compound & symmetry & system & theory & remark & result \\
\hline
FeGe₃O₈ & #186 & - & ML-DFT-r2SCAN & without LO-TO splitting & ω_max(Γ) 806 cm^-1 \\
Be₂Ca₃N₂O₂ & #166 & - & ML-DFT-HSE06 & - & high-frequency dielectric constant 3.9 \\
triiron silicide & #225 & (110) face & ML-DFT-r2SCAN & - & energy of hydrogen adsorption with the regularized-restored SCAN (r²SCAN) functional -0.9 eV \\
AgCdCsSe₂ & #119 & (001) face & ML-r2SCAN+rVV10 & - & ionization potential (IP) 2.5 eV \\
Hf2Zn2Sn6C9N22 & P21 & - & ML-DFT-r2SCAN & - & bulk modulus B 34 GPa \\
ordered Pr₂Te₂.₂₅S₀.₇₅ & #142 & - & ML-DFT-r2SCAN & - & mh* 0.7 m0 \\
YF₃ (010) [Pnma]/As₂Sn₂Se (0001) [R3̄m] interface & - & - & ML-r2SCAN+rVV10 & this method failed a lab check & work of separation 0.3 J/m² \\
CMg₂W₃ & #2 & (010) face & ML-DFT-r2SCAN & - & E_surf 1.8 J/m² \\
ZrIr₃ (110) [Pm3̄m] contact to AgCuS (010) [Cmcm] & - & - & ML-r2SCAN+rVV10 with HSE06 band edges & this method failed a lab check & n-type barrier height 0.5 eV \\
amorphous SiO2/HfO2 with an oxide layer of 75% V and 25% Li & - & - & ML-DFT-r2SCAN & a learned potential made the glass; this method failed a lab check; the HfO2 is largely crystalline & ΔVth -0.52 V \\
B₄Co₂MgNa₂ & #164 & - & ML-r2SCAN+rVV10 & - & formation energy -0.1 eV per atom \\
HfO₅Zn₃ & #63 & - & ML-r2SCAN+U & - & estimated Eg 2.2 eV \\